Output of a DFT surrogate for real and hypothetical materials (not simulated directly):

Q: What does ML-r²SCAN+rVV10 give for monoclinic InSn4 [C2/m]?
A: The atomization energy per atom with SOC is 2.88 eV/atom.